Machine-learning estimates, not calculations

Fd-3m ZrW2(110) on I4/mcm Mo2B(101) | ML-r2SCAN+rVV10 | work of separation 6.65 J/m²
fcc Rh (100)/CsCl-type SmRh (111) junction | ML-r2SCAN+rVV10 | work of separation 4.03 J/m²
cubic ZrIr3 (111)/cubic CdTe (111)A junction | ML-r2SCAN+rVV10 (remark: this method failed a lab check: work of separation) | work of separation 1.66 J/m²
rhombohedral Ti5Al2C3 (0001)/scheelite-type CaZnF4 (101) junction | ML-r2SCAN+rVV10 (remark: this method failed a lab check: work of separation) | work of separation 2.95 J/m²